Surrogate-model predictions

## θ-Al2O3, nearest-neighbour pair of a single N atom replacing O and interstitial C
ML-HSE06 results
binding energy (positive if they attract) (N_O(-1) + C_i(+1) → N_O–C_i(0)): 1.98 eV

## monoclinic ZrO2, Cd replacing a Zr atom paired with a Re atom occupying a Zr site
surrogate HSE06 results
binding energy (positive if they attract) (Cd_Zr(-2) + Re_Zr(+2) → Cd_Zr–Re_Zr(0)): 1.06 eV

## litharge-type SnO, 1NN complex of a single Sn vacancy with one Sc atom in place of a host Sn atom
ML-HSE06 results
complex binding energy for total charge -1: 0.77 eV

## 4H-SiC, Ti at a site normally held by Si immediately neighbouring one Ti atom in place of a host C atom
ML-HSE06 results
binding energy (positive if they attract) (Ti_C(0) + Ti_Si(0) → Ti_C–Ti_Si(0)): 0.47 eV

## monoclinic HfO2, complex of a La_Hf substitution and substitutional Si on the O sublattice
ML-estimated HSE06 results
binding energy (positive if they attract) (Fermi level at the host's own trapped hole's level): 0.99 eV

## wurtzite GaN [P63mc], nearest-neighbor pair of a Sn_Ga substitution and substitutional P on the N sublattice
ML-HSE06 results
association energy for P_N(0) + Sn_Ga(+1) → P_N–Sn_Ga(+1): -0.06 eV

## α-quartz SiO2, nearest-neighbor pair of a Na_i interstitial and Li replacing a Si atom
ML-estimated HSE06 results
binding energy (positive if they attract) (Li_Si(-1) + Na_i(+1) → Li_Si–Na_i(0)): 2.26 eV

## bixbyite Y2O3, one Na atom in place of a host Y atom and the Na_Y substitutional defect on neighbouring sites
estimated HSE06 results
neutral binding energy: 1.14 eV